Predictions of a model fitted to DFT for real and hypothetical materials (not calculations).

[ML-r²SCAN with HSE06 band edges] hexagonal gadolinium indium oxide GdInO3 (P-6), substitutional Cs on the O site (Cs_O) (remark: further charges may be stable): trap level Et − Ev (+/0) = 3.15 eV